non-crystalline 31.5Ta2O5–22.3Al2O3–46.2GeO2 (mol%) by ML-DFT-r2SCAN (remark: a learned potential made the glass) -> predicted band gap E_g including band-tail states 3.79 eV
hexagonal ThIrSn(10-10) surface [P-62m, No. 189] by ML-DFT-r2SCAN -> WF 3.39 eV
magnesium(0001) bonded to β-YF3-type yttrium fluoride (111) by ML-r²SCAN+rVV10 with HSE06 band edges -> Φ_Bn 2.83 eV
bilayer NaTi2O4(OH) by ML-r²SCAN+rVV10 (remark: this method failed a lab check) -> interlayer separation energy 0.502 J/m2
monoclinic Na2NiTiO4 [P2/m, No. 10], Ho substituting for Na by ML-DFT-HSE06 (remark: further charges may be stable; 4f levels left out) -> acceptor ionization energy (0/-) 3.50 eV
amorphous Sb48Se52 by an ML model of a learned potential -> density 5.33 g cm⁻³
monoclinic Ge2Se2SO [Cm, No. 8] by ML-vdW-DF-cx -> ΔH_f -0.56 eV/atom
tetragonal Ga2AsS4(210) surface [P4/nnc, No. 126] by ML-DFT-r2SCAN -> surface formation energy 0.30 J/m2
orthorhombic PtHg3(010) surface [Cmmm, No. 65] by ML-DFT-PBEsol -> surface formation energy 0.41 J/m2
hexagonal aluminum monotelluride [P6_3/mmc, No. 194], one aluminum and one tellurium atom with their lattice sites swapped, charge: 0 by ML-r²SCAN+rVV10 -> antisite pair formation energy (nearby sites) 3.76 eV
Zn4Be3Si3O13 [I-4m2] by ML-HSE06, on the structure from r²SCANh -> HSE06 electronic dielectric constant 2.89
LuMg(110) on top of Bi2Se3O10(110) by ML-r²SCAN+rVV10 with HSE06 band edges (remark: this method failed a lab check) -> Φ_Bn 1.09 eV
amorphous In53Ga30Zn14Al3 oxide by ML-DFT-r2SCAN (remark: a learned potential made the glass) -> DC dielectric constant 14.3
rhombohedral bismuth [R-3m, No. 166], dilute solid solution of nickel by ML-r²SCAN+rVV10 -> heat of solution with respect to the pure elemental solute 1.80 eV
H solute in W at 650 K by ML-DFT-r2SCAN -> free energy of solute segregation to grain boundaries -1.41 eV
tetragonal SrMgSbF [P4/nmm, No. 129], Li substituting for Mg by ML-DFT-HSE06 (remark: further charges may be stable) -> acceptor ionization energy (0/-) 0.02 eV
orthorhombic Dy2ZnS4 [Pnma, No. 62], S self-interstitial by an ML model of the study of a defect (r²SCAN+rVV10, against HSE06's band edges) (remark: further charges may be stable) -> energy of formation of the defect with the Fermi energy at the gap centre, in the growth limit that favours it 0.87 eV
tetragonal Zr3SiO8 [I-42m, No. 121] by ML-DFT-r2SCAN -> high-frequency dielectric constant 4.63
orthorhombic barium orthostannate [Cmce, No. 64], one tin and one barium atom with their lattice sites swapped, charge: 0 by ML-DFT-r2SCAN -> antisite pair formation energy (nearby sites) 4.86 eV
monoclinic ordered Hf0.5Ti1.5Bi [C2/m, No. 12] by ML-DFT-r2SCAN -> predicted VBM–CBM gap 0.00 eV
non-crystalline Si5H65Te30 by ML-r²SCAN+rVV10 (remark: a learned potential made the glass) -> ΔE_form -0.19 eV/atom
non-crystalline Ti0.43Zr0.22Al0.19Ta0.16O0.911N0.716 by ML-r²SCAN+rVV10 (remark: a learned potential made the glass) -> elastic modulus (E) 154 GPa
MgCdO2 [Pmmn] by ML-r²SCAN+U -> electron effective mass 0.264 m_e
cation-ordered wurtzite Zn3WN4 by ML-HSE06 with spin-orbit coupling where it matters, averaged at 300 K, over all directions -> avg. m_h* at the HSE06 level 1.41 m_e
NiCo2Se4 [Fd-3m] by ML-DFT-r2SCAN -> B_0 105 GPa
AgSnBr3 [P21/m], (31-1) surface by ML-r²SCAN+rVV10 -> surface formation energy 0.21 J/m2
purple plague (111) contact to phosphorene monolayer by ML-r²SCAN+rVV10 -> unrelaxed work of adhesion 1.03 J/m2
trigonal V6B5(0001) surface [P3_112, No. 151] by ML-DFT-r2SCAN -> ΔE_ads(OH) at the r²SCAN level -2.23 eV
P-6m2 WN(0001) on P63mc GaN(11-20), fit 2 by ML-r²SCAN+rVV10 with HSE06 band edges (remark: this method failed a lab check) -> Φ_Bn 0.73 eV
Ti2Pd/indium arsenide (001) by ML-r²SCAN with HSE06 band edges (remark: this method failed a lab check) -> Φ_Bn -0.45 eV
orthorhombic Dy3InSe2 [Immm, No. 71] by ML-r²SCAN+rVV10 -> G-modulus 42.9 GPa
BiAuI6 [P-1] by ML-r²SCAN+rVV10 -> valence-band hole effective mass 1.43 m_e